# ML estimates (not first-principles results)

AlTa₂O₃ in P4/mmm, no. 123 by ML-r2SCAN+U -> shear modulus G 158 GPa
Ca₂CoC₄ in Ibam, no. 72 by ML-r2SCAN -> shear modulus G 43.9 GPa